ML estimates for known or invented materials (not simulated directly):

a SnRhZnS4(101) slab in Imma was studied in an ML model of the study of adsorption in HSE06 (starting from r²SCAN's structures), where its adsorption energy of O by HSE06 equals 1.34 eV. Within ML-RPBE, a ZnCu2Ca5(110) slab in I4/mcm is found to have an adsorption energy of C by RPBE of 2.62 eV. a Mg2EuAs2(0001) slab in P-3m1 was studied in an ML model of the study of adsorption in HSE06+D4 (starting from r²SCAN's structures), where its adsorption energy of N by HSE06+D4 equals 1.14 eV. Within ML-DFT-r2SCAN, an InPd7As2(103) slab in I4/mmm is found to have an adsorption energy of S by r2SCAN of -1.25 eV. The (10-1) surface of Co3Ti3Au2 in P-1 was studied in an ML model of the study of adsorption in HSE06+D4 (starting from r²SCAN's structures), where its adsorption energy of H by HSE06+D4 equals -0.93 eV. Within an ML model of the study of adsorption in HSE06 (starting from r²SCAN's structures), the (110) surface of Ag2ZnSnS4 (AZTS) in I-4 is found to have an adsorption energy of OH by HSE06 of 0.89 eV. a BeZnTe2(010) slab in Pna21 was studied in an ML model of the study of adsorption in HSE06 (starting from r²SCAN+rVV10's structures), where its adsorption energy of CO by HSE06 equals -0.61 eV. Within ML-DFT-r2SCAN, an YCeSb(001) slab in I4/mmm is found to have an adsorption energy of O by r2SCAN of -2.21 eV. Within an ML model of the study of adsorption in HSE06 (starting from r²SCAN's structures), the (001) surface of LaNSb in I4/mmm is found to have an adsorption energy of H by HSE06 of -0.14 eV. Within an ML model of the study of adsorption in HSE06 (starting from r²SCAN's structures), the (011) surface of K2NiGeO4 in C2221 is found to have an adsorption energy of Cl by HSE06 of -0.67 eV. Within an ML model of the study of adsorption in HSE06+D4 (starting from r²SCAN+rVV10's structures), an Au3Sc3La8(111) slab in C2 is found to have an adsorption energy of O by HSE06+D4 of -3.54 eV. a Fe2Rh2Tb(311) slab in Cmmm was studied in ML-DFT-r2SCAN, where its adsorption energy of CO by r2SCAN equals -2.30 eV. Within an ML model of the study of adsorption in HSE06+D4 (starting from r²SCAN+rVV10's structures), a PtNi3Ge4(012) slab in P21/m is found to have an adsorption energy of S by HSE06+D4 of -0.96 eV. The (103) surface of AuCuGe2 in P4/nmm was studied in ML-BEEF-vdW, on RPBE's structures, where its adsorption energy of Cl by BEEF-vdW equals -0.75 eV. The (101) surface of NaPbAs in I212121 was studied in ML-DFT-r2SCAN, where its adsorption energy of H2O by r2SCAN equals -0.49 eV. Within ML-DFT-r2SCAN, a Ga2CuAgO4(11-20) slab in P-6m2 is found to have an adsorption energy of H by r2SCAN of -0.04 eV.